ML estimates for known or invented materials (not first-principles results).

crystal, functional, remark, "Φ_m,eff [eV]"
Ag3Mn on amorphous HfO2, ML-DFT-r2SCAN, a learned potential made the glass; this method failed a lab check, 4.02
V3Ta on amorphous ZrO2, ML-DFT-r2SCAN, a learned potential made the glass; this method failed a lab check, 3.91
crystalline Mo3WC4 on amorphous ZrO2 with 4.5 O/nm² between them, ML-DFT-r2SCAN, a learned potential made the glass; this method failed a lab check, 4.27
crystalline HfC on amorphous HfSiO4, ML-DFT-r2SCAN, a learned potential made the glass; this method failed a lab check, 4.71
largely disordered Ni3Ta on an a-HfO2 substrate, ML-DFT-r2SCAN, a learned potential made the glass; this method failed a lab check, 4.07
crystalline W3TaBe4 on an a-HfSiO4 substrate, ML-DFT-r2SCAN, a learned potential made the glass; this method failed a lab check, 4.25
"crystalline Ru3Si on an a-HfO2 substrate, with 4.5 O/nm² at the interface", ML-DFT-r2SCAN, a learned potential made the glass; this method failed a lab check, 4.92
IrRh on an a-ZrO2 substrate, ML-DFT-r2SCAN, a learned potential made the glass; this method failed a lab check, 4.81
"Lu3Ti on an a-Al2O3 substrate, with 4.5 O/nm² at the interface", ML-DFT-r2SCAN, a learned potential made the glass; this method failed a lab check, 3.26
crystalline TiWMn2 on amorphous HfSiO4, ML-DFT-r2SCAN, a learned potential made the glass; this method failed a lab check, 4.22
Si3Bi on an a-ZrO2 substrate, ML-DFT-r2SCAN, a learned potential made the glass; this method failed a lab check, 3.97
La3Sc on an a-HfO2 substrate, ML-DFT-r2SCAN, a learned potential made the glass; this method failed a lab check, 3.30